Estimated by a model fitted to DFT

Ag (001)/MgB-terminated aluminium diboride-type MgB<sub>2</sub> (10−14) by ML-r²SCAN+rVV10 (remark: this method has passed no lab check, and failed one on pairs that react) => work of interfacial separation per unit area 1.99 J/m²
anti-ThCr2Si2-type Gd<sub>2</sub>BiO<sub>2</sub> (001)/cubic TlBr (110) by ML-r²SCAN+rVV10 (remark: this method failed a lab check: work of separation) => interface separation energy 1.58 J/m²
cubic Si (100)/cubic MgS (100) by ML-r²SCAN+rVV10 => interface separation energy 0.43 J/m²
Ca (111)/CuAl2-type Ta<sub>2</sub>Si (101) by ML-r²SCAN+rVV10 (remark: this method has passed no lab check, and failed one on pairs that react) => work of interfacial separation per unit area 2.02 J/m²
pyrite-type PdAs<sub>2</sub> (110)/orthorhombic CuTe (001) by ML-r²SCAN+rVV10 => interface separation energy 0.41 J/m²
P-6m2 WN(10-10) on I4/mcm TlInTe2(100) by ML-r²SCAN+rVV10 (remark: this method failed a lab check: work of separation) => interface separation energy 0.41 J/m²
cubic TaIr<sub>3</sub> (110)/cubic Cu<sub>3</sub>VS<sub>4</sub> (110) by ML-r²SCAN+rVV10 (remark: this method failed a lab check: work of separation) => interface separation energy 2.61 J/m²
Rh (001)/N-terminated ε-Fe2N-type Ta<sub>2</sub>N (0001) by ML-r²SCAN+rVV10 (remark: this method has passed no lab check, and failed one on pairs that react) => work of interfacial separation per unit area 3.39 J/m²
RuAl (110)/BN (110) (zinc blende type) by ML-r²SCAN+rVV10 (remark: this method failed its lab check) => work of interfacial separation per unit area 2.37 J/m²
hexagonal Ta<sub>4</sub>AlC<sub>3</sub> (0001)/monoclinic Ni<sub>3</sub>Sn<sub>4</sub> (001) by ML-r²SCAN+rVV10 => interface separation energy 3.52 J/m²
Pm-3m TiIr3(100) on P6/mmm CoSn(10-10) by ML-r²SCAN+rVV10 => interface separation energy 4.38 J/m²
orthorhombic RuGa<sub>2</sub> (001)/hexagonal MnTe (0001) by ML-r²SCAN+rVV10 => interface separation energy 1.31 J/m²